# Output of a DFT surrogate for materials that may not exist

We ran ML-r2SCAN with hybrid band edges on amorphous Sc0.7Ga0.3O1.5 on In2AsP (remark: a learned potential made the glass; this method failed a lab check) and found that its electron barrier is 2.60 eV.
We ran ML-r2SCAN with hybrid band edges on a-P$_{0.7}$Si$_{0.3}$O$_{2.35}$ on top of 4H-SiC (remark: a learned potential made the glass; this method failed a lab check) and found that its electron barrier is 4.49 eV.
We ran ML-r2SCAN with hybrid band edges on a-DyTaO$_4$ on top of MoS$_2$ monolayer (remark: a learned potential made the glass; this method failed a lab check; 4f levels left out) and found that its electron barrier is 2.27 eV.
When a-Pr$_2$Zr$_2$O$_7$ on top of GaN is calculated with ML-r2SCAN with hybrid band edges (remark: a learned potential made the glass; this method failed a lab check; 4f levels left out), the electron barrier is 1.57 eV.
We ran ML-r2SCAN with hybrid band edges on a-La$_{0.6}$Zr$_{0.4}$O$_{1.7}$ on top of GaN (remark: a learned potential made the glass; this method failed a lab check) and found that its electron barrier is 1.72 eV.
When a-Lu$_2$O$_3$ on top of MoSe$_2$ monolayer is calculated with ML-r2SCAN with hybrid band edges (remark: a learned potential made the glass; this method failed a lab check), the electron barrier is 2.72 eV.
When amorphous Si0.5Hf0.5O1.27Be0.32 on monolayer MoSe2 is calculated with ML-r2SCAN with hybrid band edges (remark: a learned potential made the glass; this method failed a lab check), the electron barrier is 2.15 eV.
When a-Zr$_{0.9}$Mg$_{0.1}$O$_{1.9}$ on top of MoS$_2$ monolayer is calculated with ML-r2SCAN with hybrid band edges (remark: a learned potential made the glass; this method failed a lab check), the electron barrier is 2.05 eV.
We ran ML-r2SCAN with hybrid band edges on a-YInO$_3$ on top of 4H-SiC (remark: a learned potential made the glass; this method failed a lab check) and found that its electron barrier is -1.48 eV.
We ran ML-r2SCAN with hybrid band edges on a-Nb$_{0.9}$Ti$_{0.1}$O$_{2.45}$ on top of Si$_3$Ge (remark: a learned potential made the glass; this method failed a lab check) and found that its electron barrier is 0.31 eV.
We ran ML-r2SCAN with hybrid band edges on a-Zr$_{0.8}$Y$_{0.2}$O$_{1.9}$ on top of GaN (remark: a learned potential made the glass; this method failed a lab check) and found that its electron barrier is 1.37 eV.
When a-Tm$_{0.9}$Zn$_{0.1}$O$_{1.45}$ on top of 4H-SiC is calculated with ML-r2SCAN with hybrid band edges (remark: a learned potential made the glass; this method failed a lab check; 4f levels left out), the electron barrier is -0.17 eV.
When a-Si$_{0.8}$Hf$_{0.2}$O$_{1.22}$N$_{0.52}$ on top of InAs is calculated with ML-r2SCAN with hybrid band edges (remark: a learned potential made the glass; this method failed a lab check), the electron barrier is 4.07 eV.
When a-Ti$_{0.9}$Mg$_{0.1}$O$_{1.9}$ on top of Ga$_2$AsP is calculated with ML-r2SCAN with hybrid band edges (remark: a learned potential made the glass; this method failed a lab check), the electron barrier is 0.23 eV.
We ran ML-r2SCAN with hybrid band edges on a-Sr$_{0.8}$Al$_{0.2}$O$_{1.1}$ on top of InGaP$_2$ (remark: a learned potential made the glass; this method failed a lab check) and found that its electron barrier is 1.42 eV.
We ran ML-r2SCAN with hybrid band edges on a-B$_{0.5}$Ti$_{0.5}$O$_{1.07}$N$_{0.46}$ on top of 3C-SiC (remark: a learned potential made the glass; this method failed a lab check) and found that its electron barrier is 1.15 eV.
We ran ML-r2SCAN with hybrid band edges on a-Zr$_{0.6}$Sn$_{0.4}$Br$_{1.71}$Ta$_{0.19}$ on top of 4H-SiC (remark: a learned potential made the glass; this method failed a lab check) and found that its electron barrier is 0.40 eV.
When amorphous CaTiO3 on GaN is calculated with ML-r2SCAN with hybrid band edges (remark: a learned potential made the glass; this method failed a lab check), the electron barrier is 1.36 eV.
We ran ML-r2SCAN with hybrid band edges on a-Zr$_{0.6}$Si$_{0.4}$O$_2$ on top of InGaAs$_2$ (remark: a learned potential made the glass; this method failed a lab check) and found that its electron barrier is 3.05 eV.
We ran ML-r2SCAN with hybrid band edges on a-Sc$_2$O$_3$ on top of Ga$_2$AsP (remark: a learned potential made the glass; this method failed a lab check) and found that its electron barrier is 1.51 eV.
When a-Ba$_{0.9}$La$_{0.1}$O$_{1.05}$ on top of 4H-SiC is calculated with ML-r2SCAN with hybrid band edges (remark: a learned potential made the glass; this method failed a lab check), the electron barrier is -0.54 eV.
When a-Sc$_{0.9}$Pr$_{0.1}$O$_{1.5}$ on top of GaN is calculated with ML-r2SCAN with hybrid band edges (remark: a learned potential made the glass; this method failed a lab check; 4f levels left out), the electron barrier is 1.68 eV.
We ran ML-r2SCAN with hybrid band edges on a-B$_{0.5}$Er$_{0.5}$O$_{0.91}$N$_{0.39}$ on top of GaN (remark: a learned potential made the glass; this method failed a lab check; 4f levels left out) and found that its electron barrier is 2.22 eV.
We ran ML-r2SCAN with hybrid band edges on a-SiSnO$_4$ on top of 4H-SiC (remark: a learned potential made the glass; this method failed a lab check) and found that its electron barrier is -0.50 eV.